K₂MnW₃O₁₂ (space group Pc) was studied in ML-r2SCAN+U shifted to the HSE06 gap, where its refractive index along the c axis at 589 nm equals 2.33.
Within ML-r2SCAN+rVV10 shifted to the HSE06 gap, Rb2YCu4I6Br7 (space group P-1) is found to have a refractive index along the c axis at 589 nm of 1.99.